Ca (calcium) (Im-3m, No. 229), dilute solid solution of silver
functional: ML-r2SCAN
solution enthalpy referenced to the pure solute element: 0.12 eV